None of the values below was calculated or measured; each is a machine-learned estimate of what the named method would yield. Some random noise has been added.

Estimated relaxed adhesion energy (work per area to split the interface, minimized over which surface keeps the impurity) for the NiAl (110)/ThO<sub>2</sub> (111) interface with a sheet density of 1.3e15 C atoms per cm² (remark: this method failed a lab check: a work of adhesion's change between two substrates) (ML-predicted r2SCAN+rVV10): about 0.40 J/m2.
System: the Ni (001)-on-TiO2-terminated SrTiO<sub>3</sub> (001) interface carrying 13.2 N atoms per square nanometre (remark: this method failed a lab check: a work of adhesion's change between two substrates); functional: ML-predicted r2SCAN+rVV10; impurity-modified work of separation: about 0.6 J/m2.
The table lists the ML-predicted DFT (r2SCAN) relaxed separation energy per unit area for the Co (0001)/VB (111) boundary decorated with H at a dose of 1.4e15 cm^-2 (remark: not checked against measurements) as 3.0 J/m2.
According to ML-predicted r2SCAN+rVV10, the relaxed separation work (lower of the values for leaving the impurity on the film or on the substrate) for an overlayer of Sn (100) on SnO<sub>2</sub> (101) with 1.1e15 Cl atoms per square centimetre at the buried interface (remark: this method failed a lab check: a work of adhesion's change between two substrates) equals 0.92 J/m2.
Density functional theory with ML-predicted r2SCAN+rVV10 puts the work of separation for a layer of W (110) on a substrate of SrO-terminated SrTiO<sub>3</sub> (001) with 1.3e15 O atoms per square centimetre sandwiched between them (remark: this method failed a lab check: a work of adhesion's change between two substrates) at 0.89 J/m2.
As for the Cu (001)/MgF<sub>2</sub> (110) stack with 12.6 Cl atoms per square nanometre between the layers (remark: not checked against measurements), the work of separation after relaxation with ML-predicted DFT (r2SCAN) comes out at 0.2 J/m2.
As for Nb (110) deposited over 8.0e14 Cl atoms per square centimetre on Ta<sub>2</sub>C (01-11) (remark: this method has passed no lab check, and failed one on pairs that react), the interfacial work of separation (both surfaces relaxed, impurity retained by the one that binds it more strongly) with ML-predicted r2SCAN+rVV10 comes out at 0.5 J/m2.
Density functional theory with ML-predicted r2SCAN+rVV10 puts the impurity-modified work of separation for the Ir (111)/B-terminated TiB<sub>2</sub> (0001) boundary decorated with 1.1e15 atoms/cm² of B (remark: this method has passed no lab check, and failed one on pairs that react) at 4.32 J/m2.
Going by ML-predicted r2SCAN+rVV10, the relaxed work of separation (cost per unit area of detaching the film, with the impurity on the more favourable face) for La (111)/W-terminated WC (0001) with 6.8 atoms/nm² of F between film and substrate (remark: this method has passed no lab check, and failed one on pairs that react) should be 2.2 J/m2.
Entry for a layer of Rh (111) on a substrate of TiN (001) with S at 13.4 atoms per nm² sandwiched between them (remark: this method has passed no lab check, and failed one on pairs that react): ML-predicted r2SCAN+rVV10 impurity-modified work of separation = about 1.2 J/m2.
Turning to the Au (111)/Ni<sub>2</sub>Si (210) boundary decorated with Zr at an areal density of 9.7 nm^-2 (remark: this method has passed no lab check, and failed one on pairs that react), the ML-predicted r2SCAN+rVV10 relaxed film-substrate work of separation amounts to 4.4 J/m2.
For the Ag (111)/Ti-terminated Ti<sub>5</sub>Si<sub>3</sub> (10-11) interface after the addition of C at an areal density of 6.6 nm^-2 (remark: not checked against measurements), ML-predicted DFT (r2SCAN) gives the relaxed adhesion energy (work per area to split the interface, minimized over which surface keeps the impurity) as 1.1 J/m2.
The work of separation (relaxed separated slabs minus the joined interface, per unit area, with the impurity on its preferred side) obtained with ML-predicted DFT (r2SCAN) for SrO (001) covered first with Cl at 2/3 monolayer coverage and then with Ru (0001) (remark: not checked against measurements) is 0.55 J/m2.
According to ML-predicted r2SCAN+rVV10, the work of separation for the Mo (110)-on-YF<sub>3</sub> (010) interface carrying O at an areal density of 6.0 nm^-2 (remark: this method failed a lab check: a work of adhesion's change between two substrates) equals 0.84 J/m2.
The relaxed separation work for Bi (0001) bonded to W-terminated WC (0001) with C at 5.1 atoms per nm² in between (remark: this method has passed no lab check, and failed one on pairs that react), according to ML-predicted r2SCAN+rVV10, is 1.33 J/m2.
Question: For the Au (111)/BaO-terminated BaZrO<sub>3</sub> (001) stack with C at a dose of 9.7e14 cm^-2 between the layers (remark: this method failed a lab check: a work of adhesion's change between two substrates), what is the relaxed work of separation in ML-predicted r2SCAN+rVV10? Answer: 0.84 J/m2.
